Estimates from a network trained on simulations for materials that may not exist (not simulated directly)

Q: What does ML-r2SCAN+rVV10 give for trigonal HfAgKCl6 (No. 163)?
A: The effective mass of a hole (m*h) is 17 m_e.

Q: What does ML-r²SCAN give for Ta4AlInCu4O15 (Amm2)?
A: The effective mass of a hole (m*h) is 6 m_e.

Task: estimate the ML-r²SCAN result for a (103)-oriented tetragonal In2PtCoCa surface (No. 129).
Answer: work function φ 3.9 eV

Q: What does an ML model of a dielectric-dependent hybrid with spin–orbit coupling give for the junction between Sr0.5Ba0.5TiO3 and SrTi0.25Sn0.75O3, strained to PrScO3 (001) (remark: this method failed a lab check)?
A: The valence-band offset (Ba0.5Sr0.5TiO3 minus SrSn0.75Ti0.25O3) is 0.8 eV.

Q: What does ML-r²SCAN give for tetragonal GaY2 (No. 140)?
A: The plasma frequency is 2.9 eV.

Task: estimate the ML-r²SCAN result for a (110)-oriented orthorhombic VCa5N5 surface (No. 57).
Answer: specific surface energy 1.2 J/m^2

Q: What does ML-r2SCAN+U give for Cr and Te on each other's sites in YCrTeO6 (P-31c) (charge: 0)?
A: The ΔE for site exchange of a nearby atom pair is 2.6 eV.

Q: What does ML-r²SCAN give for monoclinic RuNa2Rb2O4 (No. 12) (at T = 300 K)?
A: The κL (isotopically pure) is 2.5 W/mK.